ML-r²SCAN+rVV10 predicts that LiZr2Sb3 (P-4m2) has a shear modulus μ of 41.2 GPa.